{"compound": "hexagonal Dy(10-11)/cubic ScPdSb(100) interface", "method": "ML-r2SCAN+rVV10 with HSE06 band edges", "remark": "this method failed a lab check; 4f levels left out", "electron barrier height [eV]": 0.38}
{"compound": "trigonal Ti6O(10-10)/monoclinic Te2O5(100) interface", "method": "ML-r2SCAN+rVV10 with HSE06 band edges", "remark": "this method failed a lab check", "electron barrier height [eV]": 0.43}
{"compound": "cubic ScPt(110)/cubic Ba2MgWO6(100) interface", "method": "ML-r2SCAN+rVV10 with HSE06 band edges", "remark": "this method failed a lab check", "electron barrier height [eV]": 0.50}
{"compound": "P63/mmc NiAs(10-10) on P63mc ZnS(0001)A [4H polytype]", "method": "ML-r2SCAN+rVV10 with HSE06 band edges", "remark": "this method failed a lab check", "electron barrier height [eV]": 1.73}
{"compound": "fcc Ni(100)/tetragonal BiOCl(001) interface", "method": "ML-r2SCAN+rVV10 with HSE06 band edges", "remark": "this method failed a lab check", "electron barrier height [eV]": -0.29}
{"compound": "tetragonal Sn(110)/cubic BP(100) interface", "method": "ML-r2SCAN+rVV10 with HSE06 band edges", "remark": "this method failed a lab check", "electron barrier height [eV]": 1.24}
{"compound": "1T-PdTe2(0001)/cubic BAs(110) interface", "method": "ML-r2SCAN+rVV10 with HSE06 band edges", "remark": "this method failed a lab check", "electron barrier height [eV]": 1.33}
{"compound": "fcc Ag(100)/hexagonal Li3P(0001) interface", "method": "ML-r2SCAN+rVV10 with HSE06 band edges", "remark": "this method failed a lab check", "electron barrier height [eV]": 0.18}
{"compound": "cubic ScB12(100)/orthorhombic Sb2Se3(100) interface", "method": "ML-r2SCAN+rVV10 with HSE06 band edges", "remark": "this method failed a lab check", "electron barrier height [eV]": 0.55}
{"compound": "I-4 Zr3Te(110) on C2/c GdNbO4(010)", "method": "ML-r2SCAN+rVV10 with HSE06 band edges", "remark": "this method failed a lab check; 4f levels left out", "electron barrier height [eV]": 0.77}
{"compound": "orthorhombic TiGe2(010)/monoclinic Y2Si2O7(110) interface", "method": "ML-r2SCAN+rVV10 with HSE06 band edges", "remark": "this method failed a lab check", "electron barrier height [eV]": 2.35}
{"compound": "cubic Pd3Sn(111)/rhombohedral ZnPtF6(01-12) interface", "method": "ML-r2SCAN+rVV10 with HSE06 band edges", "remark": "this method failed a lab check", "electron barrier height [eV]": 0.68}
{"compound": "bcc V(110)/cubic ZnS(100) interface", "method": "ML-r2SCAN+rVV10 with HSE06 band edges", "remark": "this method failed a lab check", "electron barrier height [eV]": 1.50}
{"compound": "fcc Pt(100)/cubic CsF(110) interface", "method": "ML-r2SCAN+rVV10 with HSE06 band edges", "remark": "this method failed a lab check", "electron barrier height [eV]": 3.81}
{"compound": "Pm-3m HfRu(100) on F-43m BAs(110)", "method": "ML-r2SCAN+rVV10 with HSE06 band edges", "remark": "this method failed a lab check", "electron barrier height [eV]": 1.35}
{"compound": "cubic LuS(100)/monoclinic Cu2GeS3(010) interface", "method": "ML-r2SCAN+rVV10 with HSE06 band edges", "remark": "this method failed a lab check", "electron barrier height [eV]": 0.46}
{"compound": "orthorhombic AuSn4(010)/rhombohedral AlF3(10-11) interface", "method": "ML-r2SCAN+rVV10 with HSE06 band edges", "remark": "this method failed a lab check", "electron barrier height [eV]": 2.33}
{"compound": "rhombohedral PtTe(0001)/rhombohedral GeSb2Te4(0001) interface", "method": "ML-r2SCAN+rVV10 with HSE06 band edges", "remark": "this method failed a lab check", "electron barrier height [eV]": 0.18}
{"compound": "I41/amd YSi2(001) on Fm-3m CdO(100), fit 2", "method": "ML-r2SCAN+rVV10 with HSE06 band edges", "remark": "this method failed a lab check", "electron barrier height [eV]": -1.01}
{"compound": "Pnma HfSi(210) on P63/mmc InGaO3(0001)", "method": "ML-r2SCAN+rVV10 with HSE06 band edges", "remark": "this method failed a lab check", "electron barrier height [eV]": -0.30}
{"compound": "hexagonal Hf(0001)/cubic MgS(100) interface", "method": "ML-r2SCAN+rVV10 with HSE06 band edges", "remark": "this method failed a lab check", "electron barrier height [eV]": 0.28}
{"compound": "I4/m Ti5Te4(110) on F-43m GaAs(110)", "method": "ML-r2SCAN+rVV10 with HSE06 band edges", "remark": "this method failed a lab check", "electron barrier height [eV]": 0.68}
{"compound": "P42/mnm RuO2(101) on P63/mmc MoS2(0001), fit 2", "method": "ML-r2SCAN+rVV10 with HSE06 band edges", "remark": "this method failed a lab check", "electron barrier height [eV]": 0.83}
{"compound": "orthorhombic ZrGe2(010)/layered antiperovskite Na4OI2(001) interface", "method": "ML-r2SCAN+rVV10 with HSE06 band edges", "remark": "this method failed a lab check", "electron barrier height [eV]": 0.84}
{"compound": "cubic Pd13Te3(100)/monoclinic Zn3Mo2O9(001) interface", "method": "ML-r2SCAN+rVV10 with HSE06 band edges", "remark": "this method failed a lab check", "electron barrier height [eV]": 1.77}
{"compound": "tetragonal Ti5Si4(100)/rhombohedral RbLuSe2(11-20) interface, fit 2", "method": "ML-r2SCAN+rVV10 with HSE06 band edges", "remark": "this method failed a lab check", "electron barrier height [eV]": 0.62}
{"compound": "TiSi2(111) [Fddd]/rhombohedral IrF3(01-12) interface, fit 2", "method": "ML-r2SCAN+rVV10 with HSE06 band edges", "remark": "this method failed a lab check", "electron barrier height [eV]": 2.17}
{"compound": "rutile IrO2(100)/α-CdP2(110) interface", "method": "ML-r2SCAN+rVV10 with HSE06 band edges", "remark": "this method failed a lab check", "electron barrier height [eV]": 1.34}
{"compound": "P6/mmm ThNi2(10-10) on Pnnm CaBr2(100)", "method": "ML-r2SCAN+rVV10 with HSE06 band edges", "remark": "this method failed a lab check", "electron barrier height [eV]": 2.47}
{"compound": "Fm-3m CoSi2(110) on I4/mmm Sr2TiO4(001)", "method": "ML-r2SCAN+rVV10 with HSE06 band edges", "remark": "this method failed a lab check", "electron barrier height [eV]": 0.42}
{"compound": "Fm-3m ScS(100) on F-43m GaP(110)", "method": "ML-r2SCAN+rVV10 with HSE06 band edges", "remark": "this method failed a lab check", "electron barrier height [eV]": 1.34}
{"compound": "tetragonal Hf5Te4(110)/paraelectric BaAl2O4(0001) interface", "method": "ML-r2SCAN+rVV10 with HSE06 band edges", "remark": "this method failed a lab check", "electron barrier height [eV]": 1.05}